{"formula": "Ba6 N1 Sn2", "sg": "P2_1/c", "xc": "ML-r2SCAN", "K_0 [GPa]": 21}
{"formula": "amorphous Ga–Ge–As–S (20 at.% Ga, 10 at.% Ge, 22 at.% As and 48 at.% S)", "xc": "ML-HSE06", "remark": "a learned potential made the glass", "predicted E_g excluding tail states [eV]": 2.3}
{"formula": "Na4ThS4", "sg": "C2/m", "xc": "ML-HSE06", "predicted band gap E_g [eV]": 3.6}
{"formula": "Bi1 Na2 S4 Y1", "sg": "P2/m", "case": "Sn_{Y} defect", "xc": "ML-r2SCAN+rVV10 with HSE06 band edges", "remark": "further charges may be stable", "ε(0/1+) − E_v [eV]": 1.3}